# Machine-learning estimates for known or invented materials (not simulated directly)

At the ML-r2SCAN level, MgVO$_3$ (space group #2) shows a shear modulus of 89 GPa.
At the ML-r2SCAN level, a (111)-oriented surface of Y$_2$RhIrGa$_4$ (space group #38) shows an adsorption energy of F by r2SCAN of -2.19 eV.
At the ML-r²SCAN+U+rVV10 level, a (10-14)-oriented surface of InCr(BO$_3$)$_2$ (space group #148) shows an ionization potential of 6.71 eV.
According to ML-r²SCAN+rVV10 with HSE06 band edges, Fd-3m LaRh2(110) on P21/m PbTi3O7(001), fit 2 (remark: this method failed a lab check) has an electron barrier of 0.61 eV.